Estimates, from a fitted model

# ML-estimated lattice constant c [Angstrom]; ML-estimated Debye temperature [K]; ML-estimated modulus of compression [GPa]; ML-estimated thermal conductivity [W/(m K)]
Cd0.7Zn0.3S [P63mc] 8.8, 240, 64, 5.6
CoCF6 [R-3] 14.0, 310, 17.3, 2.33
CuRb2O2 [I4/mmm] 11.8, 220, 35.7, 1.84
AgGdTe2 [P-421m] 5.4, 180, 44.2, 0.92
SmCu1.24In0.76 [P63/mmc] 6.1, 240, 69, 11.8
CeRh0.85Pt0.15Al4Si2 [P4/mmm] 10.3, 390, 106, 14.6
Cs3NaSiO4 [I41/a] 9.5, 210, 36.7, 0.65
Cu0.3Ni0.7 [P63/mmc] 9.0, 420, 171, 117
Zn2Bi2SiO7 [P-421m] 5.5, 330, 92, 1.26
AsBiTeS6 [P312] 11.7, 200, 28.7, 0.95
Zn5Tm [P6/mmm] 4.27, 350, 84, 36.4
Hg3InTe4Br [P63mc] 10.1, 120, 25.4, 0.354
CeGe2.5Pd1.5 [I4/mmm] 8.5, 270, 104, 10.1
Sm2Ce2Ge2O3 [I4/mmm] 12.9, 280, 88, 2.33
BaTi0.8Mn0.2O3 [R-3m] 16.9, 440, 137, 1.97
CoCa2O2F2 [I4/mmm] 13.2, 480, 103, 3.63
Pb2Nb3KO10 [P4/mmm] 13.7, 360, 90, 1.60
K1.6Na1.4YI6 [R-3] 18.5, 120, 11.6, 0.58
O3Sn0.5SrTi0.5 [P4mm] 7.1, 520, 155, 4.58
Ni0.54Co1.46B [I4/mcm] 4.93, 560, 257, 22.6
PbPdSc [P-62c] 4.87, 230, 101, 6.1
HfB6Al6 [P6/mmm] 7.3, 630, 158, 52
FeIO [R-3m] 14.1, 210, 36.7, 4.14
La0.38Sn0.0344Pb0.3956Ga2.19Te4 [R-3m] 19.7, 180, 31.9, 0.70
Sr3Dy2Cl2O5 [I4/mmm] 20.6, 330, 79, 2.14
CoMnSe3O8 [P63mc] 10.2, 320, 47.8, 1.81
In7Se10 [R32] 21.5, 180, 28.1, 1.14
Rh5GeSn2 [I4/mcm] 7.3, 300, 189, 9.7
Ga6Zr10N [P-31m] 5.6, 330, 118, 6.6
Fe29La3Si4B10 [P4/nmm] 6.1, 480, 171, 8.1
MoEr3O6Cl3 [P63/m] 5.7, 330, 100, 1.70
Ba(AlH4)2 [P42/m] 8.5, 380, 26.4, 3.59